Estimated by a model fitted to DFT

Within ML-predicted r2SCAN+rVV10, CuZn(110)/fluorite-type cadmium fluoride (111) (remark: this method failed a lab check: a work of adhesion's change between two substrates) is found to have a work of separation of 0.7 J/m².
Ti<sub>5</sub>Al<sub>2</sub>C<sub>3</sub>(0001) [R-3m] grown on yttrium dihydride (110) [Fm-3m] was studied in ML-predicted r2SCAN+rVV10, where its work of separation equals 1.9 J/m².
Ba<sub>4</sub>Sb<sub>2</sub>O(001) [I4/mmm] grown on AlGaN<sub>2</sub>(100) [Pmc2<sub>1</sub>] [wurtzite (11-20)] was studied in ML-predicted r2SCAN+rVV10, where its work of separation equals 1.1 J/m².
Within ML-predicted r2SCAN+rVV10, LiPd(10-10) [P-6m2] grown on lead titanate (100) [P4mm] (remark: this method failed a lab check: work of separation) is found to have a work of separation of 2 J/m².